| crystal | space group | theory | estimated band gap [eV] |
|---|---|---|---|
| C11H9AuCl3N | P-1 | ML-hybrid DFT (HSE06) | 2.5 |
| Sr3Ca2 | P43212 | ML-hybrid DFT (HSE06) | 0.0 |
| copper monosulfide (CuS) | F-43m | an ML model of an optimally tuned hybrid with spin-orbit coupling | 0.7 |
| GeTiO4 | Cmmm | ML-DD-r2SCANH with spin-orbit coupling | 3.4 |
| Cs3AuI2 | P4/mmm | ML-hybrid DFT (HSE06) | 3.3 |
| Cs2Ce(BO3)2 | R-3m | ML-hybrid DFT (HSE06) | 3.2 |
| HfSnSe4 | Pmc21 | ML-hybrid DFT (HSE06) | 0.3 |
| Ba4TiSe3O15 | R-3 | ML-DD-RSH-CAM with spin-orbit coupling | 6.7 |
| HgZnSiSe4 | I-4 | ML-hybrid DFT (HSE06) | 2.2 |
| Zn4P6N12Se | I-43m | ML-hybrid DFT (HSE06) | 5.9 |
| Y3Ag3HfSe8 | R3 | ML-hybrid DFT (HSE06) | 2.1 |
| europium molybdate (Eu2Mo3O12) | P-42_1m | ML-hybrid DFT (HSE06) | 3.4 |
| Mg8Sc15YO32 | R-3m | ML-PBE0 | 6.6 |
| LiGaSnSi4As2 | C2/m | ML-hybrid DFT (HSE06) | 0.8 |
| Ca3PbI8 | R-3m | ML-hybrid DFT (HSE06) | 3.6 |
| MoIn31Sb8As24 | Cm | ML-hybrid DFT (HSE06) | 0.2 |
| CaIn2GeO6 | R3 | ML-hybrid DFT (HSE06) | 3.6 |
| OsMo7Se16 | Cm | ML-GW (G₀W₀@r2SCAN) | 0.9 |
| RbNp2F8 | C2/m | ML-hybrid DFT (HSE06) | 0.0 |
| Cd12Mg3InNTe15 | R3m | ML-HSEsol | 1.1 |
| Sr2YU4NiO16 | R-3m | ML-hybrid DFT (HSE06) | 2.0 |
| Na24Nb7SbO32 | R3m | ML-hybrid DFT (HSE06) | 5.0 |
| Ba6RhAu2O | P2_1/c | ML-hybrid DFT (HSE06) | 0.0 |
| Sc3W2RhGe3 | R-3 | ML-hybrid DFT (HSE06) | 0.0 |